| Compound | Space group | System | Theory | Remark | Result |
|---|---|---|---|---|---|
| amorphous 57TiO2·43HfO2 | - | - | ML-r2SCAN+rVV10 | a learned potential made the glass | E_form -3.49 eV atom⁻¹ |
| In0.5625Al0.3125Ga0.125As–InGaP (93.75% In) heterointerface, coherently strained to (001)-oriented GaAs | - | - | ML-HSE06 + spin-orbit coupling | this method failed a lab check | conduction band step from In0.5625Al0.3125Ga0.125As to In0.9375Ga0.0625P -0.04 eV |
| Nb (110) on a KBr (001) (rock salt structure) substrate | - | - | ML-r2SCAN+rVV10 with HSE06 band edges | - | n-type barrier height 1.35 eV |
| cubic Rb2Se (111)/cubic ZnSe (110) interface | - | - | ML-r2SCAN+rVV10 with HSE06 band edges | - | valence band step from ZnSe to Rb2Se 2.05 eV |
| amorphous Ge5Si6As4Te85 | - | - | ML-r2SCAN+D3 | a learned potential made the glass | E_form 0.10 eV atom⁻¹ |
| InYHo | P63/mmc | - | ML-DFT (r2SCAN) | - | B_0 59 GPa |
| germanium(II) bromide (GeBr2) | Pnma | - | ML-r2SCAN and r2SCAN+rVV10 | - | static k value 26.7 |
| Ga2Hf6N | P-3m1 | (01-12) slab | ML-DFT (r2SCAN) | - | specific surface energy 1.83 J/m^2 |
| ScTiSi | P4/nmm | Sc and Ti on each other's sites, charge: 0 | ML-DFT (r2SCAN) | - | formation energy of a pair of neighbouring anti-site defects 0.96 eV |
| amorphous Hf56In23Al15Pb6 oxide | - | - | ML-DFT (r2SCAN) | a learned potential made the glass | static relative permittivity ε_r 17.4 |
| GdSbO4 | I-4m2 | (112) slab | ML-DFT (r2SCAN) | - | specific surface energy 1.13 J/m^2 |
| Fm-3m Cu(110) on P63/mmc AuSn(10-10) | - | - | ML-r2SCAN+rVV10 | this method failed a lab check | W_sep 2.25 J/m^2 |
| amorphous SiO2/HfO2 with an oxide layer of 75% Ho and 25% Ti | - | - | ML-DFT (r2SCAN) | a learned potential made the glass; this method failed a lab check; the HfO2 is largely crystalline | ΔV_T -0.246 V |
| P63mc CuI(10-10) on R-3m RbTmS2(0001), fit 3 | - | - | ML-r2SCAN+rVV10 | this method failed a lab check | W_sep 0.19 J/m^2 |
| Fddd Ag2SO4(111) on Pnma Sb2Se3(100) | - | - | ML-r2SCAN+rVV10 with HSE06 band edges | - | valence band step from Sb2Se3 to Ag2SO4 -0.53 eV |
| Fe19LuSb7P10 | P-6m2 | - | ML-DFT (r2SCAN) | - | shear modulus μ 75 GPa |
| Mg3Zr | P42/mnm | - | ML-DFT (r2SCAN) | - | average linear thermal expansion coefficient at 300 K 14.3 10⁻⁶/K |
| Ti2P2Pb4O13 | C2/m | P migration by the vacancy mechanism, charge: 1, path: the easiest | ML-HSE06 on a learned potential's paths | - | diffusion energy barrier 2.40 eV |
| CaNi2(AsO4)2 | R-3 | (11-20) surface, from the bulk band edges | ML-hybrid DFT (HSE06) | - | E_vac − E_VBM 8.56 eV |
| BiSr4S2 | Cmcm | (023) slab | ML-r2SCAN+rVV10 | - | workfunction 2.62 eV |
| HfBi2CaS6 | P-43m | substitutional antimony on the sulfur site (Sb(S)), in the growth that favours it most | ML-r2SCAN with HSE06 band edges | further charges may be stable | energy of defect formation with the Fermi level at the gap centre 1.56 eV |
| Fe8Nb9Mn3Ca4 | P4/mmm | - | ML-DFT (r2SCAN) | - | formation energy 0.12 eV atom⁻¹ |
| monolayer MoS2 on Ta(100) | - | - | ML-r2SCAN+rVV10 with HSE06 band edges | this method failed a lab check | n-type barrier height 0.91 eV |
| iridium (Ir) | Fm-3m | Si in dilute solid solution | ML-DFT (r2SCAN) | - | enthalpy of solution from the pure element -0.43 eV |
| Cd2Mg2TeSe3 | C2 | - | ML-GW (G0W0@r2SCAN) | - | predicted bandgap energy 2.91 eV |
| SrMgSi2GeS8 | Fdd2 | (010) surface | ML-r2SCAN+rVV10 | - | specific surface energy 0.59 J/m^2 |
| ZrCuCsSe2S | Cmcm | - | ML-r2SCAN+rVV10 | - | r2SCAN-BTE orientationally averaged lattice thermal conductivity at 300 K in the isotopically pure limit 2.13 W m-1 K-1 |
| vacancy-ordered double perovskite cesium hexaiodoplatinate(IV) | - | (331) slab, from the bulk band edges | ML-r2SCAN+rVV10 | - | E_vac − E_VBM 5.93 eV |
| La2CSe | P63/mmc | (11-23) slab | ML-RPBE | - | RPBE-calculated oxygen adsorption energy ΔE_O* -1.59 eV |
| Mg16Ca31Sb32 | Cm | - | ML-DFT (r2SCAN) | - | formation energy -1.05 eV atom⁻¹ |
| N2Au4PdGe3 | P-4m2 | - | ML-DFT (r2SCAN) | - | plasma energy ħω_p 4.24 eV |
| K7Bi3O13 | P21/m | - | ML-r2SCAN+U | - | predicted bandgap energy 1.42 eV |